Machine-learned estimates follow: all values approximate what the named method would give, and none is a calculation or measurement. Some random noise has been added.

The ML-estimated hybrid DFT (HSE06) number for the binding energy (positive if they attract) (between neutral defects) of the Re-Br pair (Re_Si–Br_Si) in elemental silicon is 1.9 eV.
For the pairing energy (neutral defects, isolated defects minus complex) of the Sb(Si)–Sb(Ge) complex in zincblende SiGe (F-43m, no. 216, ordered alloy structure), ML-estimated hybrid DFT (HSE06) yields about 0.3 eV.
The entry for a bromine–scandium defect pair (Br_Ge–Sc_Si) in zincblende SiGe (ordered alloy phase) records the ML-estimated hybrid DFT (HSE06) binding energy (positive if they attract) (between neutral defects) as 3.32 eV.
For reference, the ML-estimated hybrid DFT (HSE06) binding energy Eb (neutral pair from neutral constituents, > 0 is attractive) for B replacing Si adjacent to Nb replacing Ge in zinc blende SiGe (F-43m, No. 216, an ordered alloy) is 1.9 eV.
Modelling an interstitial Cu atom trapped by a dopant-vacancy complex of composition GaV in germanium (Ge) (remark: all defects neutral) with ML-estimated hybrid DFT (HSE06), one finds that the incremental interstitial binding energy is about 3.3 eV.
